Predictions of a model fitted to DFT for possibly hypothetical materials (not first-principles results):

Calculations on TbTiO3Cl (C2/m) with ML-DFT (r2SCAN) yield a bulk modulus K of 106 GPa.
With ML-DFT (r2SCAN), we obtain for the Ca-Co-Cu-Ga compound CaCoCu₂Ga₄ (R-3m, no. 166) a bulk modulus K of 80 GPa.
Calculations on the Zr-Sc-Ga-Pd compound Zr₂Sc₂GaPd (P-1, no. 2) with ML-DFT (r2SCAN) yield a bulk modulus K of 96 GPa.
With ML-r²SCAN+U, we obtain for InVO3 (P21/c) a bulk modulus K of 183 GPa.